Values estimated by a neural network for real and hypothetical materials

## cubic Ac3EuO6 (actinium europium oxide) (Ia-3, #206), actinium vacancy hopping, ion charge: 3, path: the easiest
ML-HSE06 on a learned potential's paths results
activation barrier for hopping: 1.89 eV

## orthorhombic IrSbSe (Pca21, #29), iridium vacancy hopping, ion charge: 1, path: the easiest
ML-HSE06 on a learned potential's paths results
activation barrier for hopping: 3.03 eV

## WSb2 (P6/mmm), Sb migration by the vacancy mechanism, path: the easiest
ML-r²SCAN on a learned potential's paths results
activation barrier for hopping: 1.00 eV

## tetragonal Ag2AsO4Tl (I-42m, #121), migration of the arsenic interstitial, ion charge: 2, path: the easiest
ML-r²SCAN on a learned potential's paths results
activation barrier for hopping: 0.72 eV

## cubic Al4AsP3 (P-43m, #215), migration of the aluminum interstitial, ion charge: 3, path: the easiest
ML-r²SCAN on a learned potential's paths results
activation barrier for hopping: 1.30 eV

## orthorhombic La2S2Se (Immm, #71), migration of the lanthanum interstitial, ion charge: 3, path: the easiest
ML-r²SCAN+rVV10 on a learned potential's paths results
activation barrier for hopping: 1.32 eV

## triclinic C12H10AgN5O3 (P-1, #2), nitrogen vacancy hopping, ion charge: 2, path: the easiest
ML-HSE06 on a learned potential's paths results
activation barrier for hopping: 1.03 eV

## tetragonal FSb3Sr5 (I4/mcm, #140), migration of the fluorine interstitial, ion charge: -1, path: the easiest
ML-HSE06 on a learned potential's paths results
activation barrier for hopping: 0.60 eV